Rough figures, taken from calculations and perturbed at random.

According to approximate HSE06 hybrid DFT, the energy of the highest-lying transition state in which the impurity atom moves for diffusion of Y-site Mg via Y vacancies in rhombohedral FOY (R$\bar{3}$m, charge state -4) (remark: 1 of the search's elastic bands or relaxations gave no result, which could hide a lower path; The guest and the vacancy have formal charges of one sign, so they may repel, and be kept together only by the definition) equals 1.92 eV.
Approximate HSE06 hybrid DFT | S in place of Ge or Si at the interface of Ge on Si0.25Ge0.75(001) (1.59×10¹⁴ per cm²) (remark: the alloy is an ordered stand-in) | relative energy when substituting for Ge in the bulk-like region of Ge (main interface site = 0) | 0.16 eV
The approximate r2SCAN meta-GGA result for the lowest energy found at a separation of 4.54 Å relative to the nearest-neighbor pair (charge state +2) of a defect pair of Ga-site Si and N-site S in α-GaN is about -0.5 eV.
When the divacancy in c-Si is treated with approximate HSE06 hybrid DFT, the (-/2-) level's depth below the conduction band minimum is about 0.26 eV.
For a system consisting of Y on Hf's site next to interstitial H in monoclinic HfO2 (P21/c), the approximate HSE06 hybrid DFT E$_{b}$ (positive if bound) for neutral defects is 5.7 eV.
Q: What is the approximate HSE06 hybrid DFT (+/0) level's depth below the conduction band minimum for a defect pair of a Mg vacancy and Mg-site Sc in periclase (MgO)? A: 6.42 eV.
Density functional theory with approximate r2SCAN meta-GGA puts the segregation energy per point defect for the Cu Σ3(112) GB with S (site 1) and O (site 2) interstitials plus substitutional O (small-volume site) at about -0.38 eV.
The value we adopt for the approximate r2SCAN meta-GGA 3D migration energy barrier E$_{m}$ of interstitial H diffusion in zinc-blende CdTe (F$\bar{4}$3m, charge state -1) is about 0.84 eV.
In the approximate HSE06 hybrid DFT description of C on Si's site next to interstitial F in diamond cubic Si (Fd-3m), the E$_{b}$ (positive if bound) for neutral defects is 0.80 eV.
Evaluating the single-vacancy formation energy for diffusion of Au-site Nb via Au vacancies in fcc Au (Fm$\bar{3}$m) with approximate r2SCAN meta-GGA gives about 0.47 eV.
The table lists the approximate r2SCAN meta-GGA partitioning energy (bulk In$_{0.5}$Ga$_{0.5}$P minus bulk GaAs) for Te in place of As or P at the interface of In0.5Ga0.5P on GaAs(001) (1.56×10¹⁴ per cm²) as -0.07 eV.
System: a defect pair of an O vacancy and Zn-site Mg in GaInO$_{4}$Zn (P2/m, ordered mixed crystal); functional: approximate HSE06 hybrid DFT; (2+/0) level relative to the valence band maximum: 2.53 eV.
